SrMgTaIrO6 (I4/m) | ML-r²SCAN shifted to the HSE06 gap | birefringence at 589 nm 0.05
PaCd$_{2}$AgI$_{3}$Br$_{3}$ (#15) | ML-r²SCAN+rVV10 shifted to the HSE06 gap | birefringence at 589 nm 0.20